Estimates for ideal, clean interfaces

compound, functional, remark, work of separation [J m⁻²]
RbErO2(10-14) covered by NdZn(110), ML-estimated r2SCAN+rVV10, this method failed a lab check: work of separation, 1.2
ZnSnAs2(110) covered by Zr5Te6(11-20), ML-estimated r2SCAN+rVV10, this method failed a lab check: work of separation, 1.2
Cu2CdGeS4(010) covered by FeSi2(110), ML-estimated r2SCAN+rVV10, -, 1.25
MoB(001) covered by Mo3Ga(100), ML-estimated r2SCAN+rVV10, -, 4.67
La(001) on HfO2(110) (polar orthorhombic hafnia structure), ML-estimated r2SCAN+rVV10, this method failed a lab check: a work of adhesion's change between two substrates, 1.85
CsF(100) covered by HoS(100), ML-estimated r2SCAN+rVV10, this method failed a lab check: work of separation, 0.55
Mo5Si3(100) covered by LiPb(10-11), ML-estimated r2SCAN+rVV10, -, 2.39
body-centered cubic W(111) covered by BaNbO3(111), ML-estimated r2SCAN+rVV10, -, 2.94